Output of a DFT surrogate for possibly hypothetical materials (not calculations):

ML-r2SCAN run on amorphous Si57La37P6 oxide (remark: a learned potential made the glass) finished: zero-frequency dielectric constant = 10.7
ML-r2SCAN run on ZrNp2Mn2O9 [P63/mmc] (remark: without LO-TO splitting) finished: top zone-centre optical mode = 715 1/cm
ML-HSE06 run on Na2HgSnSe4 [I-4] finished: predicted E_gap = 1.96 eV
ML-r2SCAN+rVV10 run on cubic PdCu3 (111) with a tetragonal TiAl (001) overlayer (remark: this method failed a lab check) finished: separation work = 4.42 J m⁻²
ML-r2SCAN run on amorphous Si82C18 at 2.224 g/cm³ (remark: a learned potential made the glass) finished: zero-frequency dielectric constant = 17.1
ML-r2SCAN run on (10-12)-oriented Li3LaSb2 surface [P6/mmm] finished: surface energy = 0.65 J m⁻²
an ML model of a dielectric-dependent hybrid+SOC run on β-Al1.25In0.5Ga0.25O3–β-Ga1.75In0.25O3 heterointerface, strained to β-Al0.5Ga1.5O3 (001) (remark: this method failed a lab check) finished: valence band offset of β-Al1.25In0.5Ga0.25O3 with respect to β-In0.25Ga1.75O3 = -0.11 eV
ML-r2SCAN run on ZnS (110) covered by RhBi finished: interfacial energy = 0.83 J m⁻²